ML-r²SCAN gives IO₆SrY (space group #163) an electronic permittivity by r2SCAN of 3.22. ML-r²SCAN predicts that Ag₃S₄V (space group #215) has an electronic permittivity of 5.31.